Surrogate-model predictions

ML-predicted HSE gives a defect pair of substitutional gallium on the tin site and a vanadium interstitial in cassiterite (SnO2) (remark: shallow levels aren't counted) a transition level below conduction band (+2/+1) of 0.32 eV.
ML-HSE06 predicts that gallium in place of one nitrogen atom paired with yttrium in place of one aluminum atom in wurtzite AlN (P63mc) (remark: shallow levels aren't counted) has a 0/-1 transition level relative to the CBM (downward) of 2 eV.
surrogate HSE06 predicts that one Be atom in an interstitial position adjacent to substitutional Ti on the Al site in sapphire (Al2O3) (remark: shallow levels aren't counted) has a CBM-referenced depth of ε(0/-1) of 1.58 eV.
ML-HSE06 gives the Ge_C-Li_i complex in diamond (C) (remark: shallow levels aren't counted) a distance of the +1/0 level below the conduction band of 1.11 eV.